Estimated by a model fitted to DFT

compound	symmetry	case	method	Eb (positive if bound) for Cu(Hf) (q = -2) + Oᵢ (q = 0) -> (Cu(Hf)-Oᵢ) (q = -2) [eV]
orthorhombic HfO₂	Pca2₁, #29	defect pair of Cu at the Hf position and an O self-interstitial	estimated HSE06 hybrid DFT	0.89